* La6Y8Zr3Zn2Ni22 (space group P1): ML-DFT-r2SCAN single-crystal elastic constant C13 69 GPa
* Sm4FeAuO9 (space group Pbcn): ML-DFT-r2SCAN single-crystal elastic constant C13 104 GPa
* NbO4Y (space group P21/c, No. 14): ML-DFT-r2SCAN single-crystal elastic constant C13 119 GPa
* Rb4CdV5O15Cl (space group P4): ML-DFT-r2SCAN single-crystal elastic constant C13 21 GPa
* B12Ca2Sr3Te23 (space group P-62c, No. 190): ML-DFT-r2SCAN single-crystal elastic constant C13 16 GPa
* Sc3Si4Sr3 (space group Pmmm, No. 47): ML-DFT-r2SCAN single-crystal elastic constant C13 31 GPa
* Zr4SnSi (space group I422): ML-DFT-r2SCAN single-crystal elastic constant C13 71 GPa
* CdMg2O3 (space group Cmmm, No. 65): ML-r2SCAN and HSE06 single-crystal elastic constant C13 101 GPa
* B2FeO6Pt (space group P-1, No. 2): ML-r2SCAN+U single-crystal elastic constant C13 116 GPa
* Pd3FeB4 (space group Pm): ML-DFT-r2SCAN single-crystal elastic constant C13 170 GPa
* Ge3O2SSn6 (space group C2/m, No. 12): ML-DFT-r2SCAN single-crystal elastic constant C13 27 GPa
* SnV3S6 (space group P6322): ML-DFT-r2SCAN single-crystal elastic constant C13 22 GPa